The (001) facet of Zn3SiB [P4/mbm] was studied in ML-r²SCAN, where its r²SCAN adsorption energy of S equals -1.33 eV.

Within ML-r2SCAN+rVV10, a film of Im-3m Mo(100) on Ima2 Sr2In2O5(100) (remark: this method failed a lab check) is found to have a W_sep of 3.28 J/m².

Within ML-HSE06 + SOC, Hg0.5625Zn0.4375S/Ge on GaAs(001) (remark: this method failed a lab check) is found to have a band offset VBM(Hg0.5625Zn0.4375S) − VBM(Ge) of -1.35 eV.

Within ML-HSE06, Na3ZnO3 [P4_2/mnm] is found to have an ε_inf of 2.94.

Within ML-r2SCAN with hybrid band edges, the 4H-SiC–a-GaTaO4 interface (remark: a learned potential made the glass; this method failed a lab check) is found to have a conduction band discontinuity (barrier for electrons) of 0.43 eV.

Within ML-r2SCAN+rVV10, the (100) facet of AgCdAsSe4 [I-4] is found to have an ionization energy of 5.72 eV.

Within ML-r²SCAN, CsLiRaP2O7 [P2_1/c] is found to have a conduction-band effective mass of 0.48 m₀.

DyCr(BO3)2 [R-3] was studied in ML-r2SCAN+U, with HSE06's ε∞, where its static dielectric constant κ equals 10.8.

Within ML-r2SCAN+rVV10 with HSE06 band edges, P63/mmc Hf(0001) on R3m BaTiO3(11-20) (remark: this method failed a lab check) is found to have an n-type SBH of 0.19 eV.

Within ML-r2SCAN+rVV10, scandium silicon strontium oxide glass (Si/(Sc+Si+Sr) = 0.33, Sr/(Sc+Si+Sr) = 0.11) (remark: a learned potential made the glass) is found to have a ΔE_f of -3.47 eV/atom.

Within ML-r2SCAN+rVV10 with HSE06 band edges, Pt(100)/ML GeS (remark: this method failed a lab check) is found to have an n-type SBH of 0.97 eV.

Within ML-r²SCAN, TaNi4B2 [Cmmm] is found to have a shear modulus of 130 GPa.